Formula & Theory & Remark & Predicted gap with tail states [eV] \\
\hline
amorphous La53Se36Mg11 oxide & ML-r²SCAN & a learned potential made the glass & 3.5 \\
amorphous Ga0.87Mg0.13O1.435 & ML-r²SCAN & a learned potential made the glass & 3.2 \\
amorphous Ti0.78Al0.16Sr0.06O1.86 & ML-r²SCAN & a learned potential made the glass & 2.9 \\
amorphous La0.45Si0.41Al0.14O1.705 & ML-HSE & a learned potential made the glass & 5.7 \\